{"compound": "(0001)-oriented AgYTi2Te6 surface", "space_group": "#162", "method": "an ML model of the study of adsorption in HSE06 (starting from r2SCAN's structures)", "adsorption energy E_ads of H at the HSE06 level [eV]": 1.0}
{"compound": "(10-1)-oriented ZrHf5C6 surface", "space_group": "#12", "method": "ML-RPBE", "ΔE_OH* (RPBE) [eV]": 0.0}